ML estimates for materials that may not exist (not first-principles results).

[ML-r2SCAN] ZnInON (space group Pca2₁): mean longitudinal polar phonon = 66.3 meV